# Estimates from a network trained on simulations for materials that may not exist (not calculations)

* AlGaN2 (0001)–Ti3Pt5 interface: ML-r2SCAN with HSE06 band edges (remark: this method failed a lab check) Schottky barrier Φ_n 1.48 eV
* CdZnTe2 (001)–TaAl3 interface: ML-r2SCAN with HSE06 band edges (remark: this method failed a lab check) Schottky barrier Φ_n 0.51 eV
* AlP (001)–PtBi interface: ML-r2SCAN with HSE06 band edges (remark: this method failed a lab check) Schottky barrier Φ_n 0.87 eV
* GaN (000-1)–NbN interface: ML-r2SCAN with HSE06 band edges (remark: this method failed a lab check) Schottky barrier Φ_n 0.85 eV
* Zr6FeAl2 on Ge(110): ML-r2SCAN with HSE06 band edges (remark: this method failed a lab check) Schottky barrier Φ_n 0.53 eV
* Cu2Sb on AlGaN2(000-1): ML-r2SCAN with HSE06 band edges (remark: this method failed a lab check) Schottky barrier Φ_n 2.52 eV
* Si (111)–Ta2B interface: ML-r2SCAN with HSE06 band edges (remark: this method failed a lab check) Schottky barrier Φ_n 0.46 eV
* N-terminated diamond (100)–TiNi interface: ML-r2SCAN with HSE06 band edges (remark: this method failed a lab check) Schottky barrier Φ_n 3.52 eV